Rough figures, taken from calculations and perturbed at random.

In the approximate dielectric-dependent hybrid + SOC description of the interface of potassium niobate with K$_{0.5}$Ag$_{0.5}$Ta$_{0.25}$Sb$_{0.75}$O$_{3}$, (001) orientation, at the in-plane lattice constant of K$_{0.5}$Ag$_{0.5}$Ta$_{0.25}$Sb$_{0.75}$O$_{3}$ (remark: this method failed a lab check: barrier for electrons), the electron barrier from the first layer into the second is about -0.37 eV.
The short answer is that the approximate r2SCAN+rVV10 with HSE06 band edges electron barrier for a cubic scandium antimonide (100)/cubic manganese sulfide (100) Schottky contact (remark: this method failed a lab check: a barrier's change between two metals on one substrate) is 1.82 eV.
System: vacancy-mediated O diffusion on the C sublattice in 4H-silicon carbide (charge state 0); functional: approximate r²SCAN; migration barrier (within the (0 0 1) plane): 3.39 eV.
For a system consisting of 1L-Mo$_{0.25}$W$_{0.75}$Te$_{2}$/1L-gallium selenide (remark: this method failed a lab check: barrier for holes), the approximate r2SCAN+rVV10 with HSE06 band edges hole barrier from the lower sheet into the upper is -1.93 eV.
Within approximate HSE06, the binding energy (positive if they attract) (Mg_Hf(+1) + Ti_Hf(0) → Mg_Hf–Ti_Hf(+1)) for the Mg$_{\mathrm{Hf}}$–Ti$_{\mathrm{Hf}}$ complex in HZO (HfZrO$_{4}$) (Pc, an ordered alloy) (remark: the host may rearrange around Mg_Hf–Ti_Hf(+1); the host may rearrange around Mg_Hf(+1); a lower state of Mg_Hf(+1) may be missing) comes to 0.1 eV.
The free energy of segregation to grain boundaries that approximate r²SCAN assigns to titanium containing dissolved vanadium at 600 kelvin is -0.04 eV.
Property: migration barrier (in all three dimensions); system: La$_{\mathrm{i}}$ migration in cuprite dicopper oxide (charge state +3) (remark: The lowest form's or the saddle's largest moves, in the smaller cell and then in HSE06, add up to over 0.8 Å, so HSE06's value is less sure); approximate r²SCAN value: about 0.50 eV.
As for In$_{0.5}$Ga$_{0.5}$As on InP(001) with Cl incorporated interstitially at the interface (1.43×10¹⁴ per cm²) (remark: a nearly equal site gives another shift), the shift of the band offsets (In0.5Ga0.5As less InP) with approximate r²SCAN comes out at -0.10 eV.
Entry for a 3-fold supercell of the (10-12) grain boundary in ruthenium containing a monovacancy at the compressed site: approximate r2SCAN (Ansatz, relaxing) segregation energy per defect = -1.73 eV.
